Estimated by a model fitted to DFT

Compound  Functional  Ideal work of separation (W_sep) [J m⁻²]
R-3m RbTbS2(10-14) on F-43m BeSe(110)  ML-r2SCAN+rVV10  0.38
I-42m Cu2HgSiTe4(110) on P21/c As2S3(010)  ML-r2SCAN+rVV10  0.35